Machine-learning estimates, not calculations

SiC, Sn interstitial in charge state +4, 4H by surrogate r2SCAN → migration enthalpy 3.67 eV
ZnS, +5 state of mobile interstitial Ta, zinc-blende by ML-predicted r2SCAN → energy barrier for diffusion (excluding formation) 2.16 eV
C in Fd-3m, Ga migration by the vacancy mechanism, diamond-cubic, on C's site, paired with a vacancy of C, charge -1 by ML-estimated HSE06 → energy barrier for diffusion (excluding formation) 9.02 eV
ZnO in P63mc, interstitially diffusing H [-1], wurtzite by ML-r2SCAN → diffusion barrier 1.04 eV
TiO2 in I41/amd, Y_Ti–V_Ti complex in the -5 charge state, anatase by estimated HSE06 → kinetic barrier to long-range diffusion 2.32 eV
hexagonal BeO in P6₃mc, diffusion of interstitial vanadium, wurtzite, charge state 0 by surrogate DFT (r2SCAN) → migration barrier 1.44 eV
ZrO2 in P21/c, interstitial B carrying total charge +1, monoclinic by surrogate r2SCAN → long-range migration barrier 1.25 eV
Al2O3 in C2/m, +2 state of Ag atom at an interstitial site, θ-phase by ML-predicted r2SCAN → energy barrier for diffusion (excluding formation) 0.44 eV